## HfSnF6 [R-3m]
ML-r²SCAN+U and HSE06 results
ε(0): 25.6

## Li3Si4C9 [I4_1/a]
ML-r²SCAN+rVV10 results
bulk modulus K: 132 GPa

## film of Ti2InN(0001) on PbTe(111)
ML-r²SCAN+rVV10 with HSE06 band edges results
remark: this method failed a lab check
n-type SBH: -0.43 eV

## K2CdZnAs2 [Ibam], Zn and Cd on each other's sites, charge: 0
ML-DFT-r2SCAN results
E_f (close antisite pair): 0.25 eV